Estimates, from a fitted model

For each compound: ML-estimated fundamental gap [electron volts]; ML-estimated volume per atom [Å³]; ML-estimated bulk modulus [GPa]; ML-estimated Young modulus [GPa]
Sc0.1Ga0.9N is 3.46 11.8 190 241
Cs2LiErCl6 is 7.55 29 23 30.0
CdAgPS4 is 2.71 22 39 44.7
Na3In6Sb2Au3Se16 is 1.42 26 32 35.0
AlP0.8Sb0.2 [F-43m] is 1.87 22 80 109
Pb3PSe4Br is 1.58 28 31 34.0
MgHfAs1.6V0.4O8 is 3.22 12.9 90 128
Li3TaTe4 [P-43m] is 2.15 33 9 11.4
Hg(KSe)2 is 2.38 32 20 25.1
Sn0.75Ge0.25Te is 0.34 31 34 43.4
LiSi2P3 is 2.10 18.8 73 100
LiGa0.21In0.79Te2 is 1.78 31 29 29.9
GaP0.72Sb0.28 is 1.73 22 78 116
La0.86Ba0.14MnS3 is 1.36 22 68 83
RbTbO2 is 5.03 17.3 90 129
Mn0.62Zn0.38SiN2 is 3.70 10.8 200 247
KGeF3 is 5.08 18.1 17 24.5
NaCuZrS3 is 1.51 19.5 47 63
P2Pd0.01Pt0.99 is 0.59 15.4 240 318
Li0.02Ag0.98AlTe2 is 2.24 30 44 45.5
Sn0.05TePb0.95 is 0.25 33 41 61
Cs2Se is 3.26 44 14 15.3
AsK0.81Na0.19Se2 [Cc] is 1.89 29 17 22.6
Rb2Cd(TeO3)2 is 3.99 18.3 37 48.3